Values estimated by a neural network for materials that may not exist (not calculations):

When melt-quenched amorphous Si–C–O (34 at.% Si, 44 at.% C and 22 at.% O, density 2.052 g/cm³) is calculated with ML-r2SCAN+rVV10 (remark: a learned potential made the glass), the Young's modulus E is 118 GPa.
We ran ML-r²SCAN on melt-quenched amorphous Ta–Nb–B–N (60 at.% Ta, 9 at.% Nb, 24 at.% B and 7 at.% N) (remark: a learned potential made the glass; the modulus is about 15% above a fully relaxed glass's) and found that its Young's modulus E is 224 GPa.
We ran ML-r²SCAN on amorphous Mo42P50Co4La4 (remark: a learned potential made the glass; the modulus is about 15% above a fully relaxed glass's) and found that its Young's modulus E is 155 GPa.
We ran ML-r2SCAN+rVV10 on melt-quenched amorphous Zr₀.₃₉Ba₀.₃₁Hf₀.₃Ox (remark: a learned potential made the glass) and found that its Young's modulus E is 87 GPa.
When a-Zr–Cu–W (49 at.% Zr, 38 at.% Cu and 13 at.% W) is calculated with ML-r²SCAN (remark: a learned potential made the glass; the modulus is about 15% above a fully relaxed glass's), the Young's modulus E is 83 GPa.
When melt-quenched amorphous Bi–In–Te (28 at.% Bi, 7 at.% In and 65 at.% Te) is calculated with ML-r2SCAN+rVV10 (remark: a learned potential made the glass), the Young's modulus E is 22.5 GPa.
When melt-quenched amorphous Ga–Te–Se (33 at.% Ga, 30 at.% Te and 37 at.% Se) is calculated with ML-r2SCAN+rVV10 (remark: a learned potential made the glass), the Young's modulus E is 27.7 GPa.
We ran ML-r2SCAN+rVV10 on amorphous Ge15P9Lu57S19 (remark: a learned potential made the glass) and found that its Young's modulus E is 81 GPa.